Neural-network predictions for materials that may not exist

We ran ML-r2SCAN+rVV10 shifted to the HSE06 gap on SnTe5H28C30Se5S in No. 2 and found that its Abbe number Vd is 7.7.
We ran ML-r2SCAN+rVV10 shifted to the HSE06 gap on LiInGe2O6 in C2/c and found that its Abbe number Vd is 42.8.
We ran ML-r2SCAN+U shifted to the HSE06 gap on SrCo(SO4)2 in No. 148 and found that its Abbe number Vd is 71.
We ran ML-r2SCAN+U+rVV10 shifted to the HSE06 gap on Al2Mn3Br8 in No. 12 and found that its Abbe number Vd is 23.6.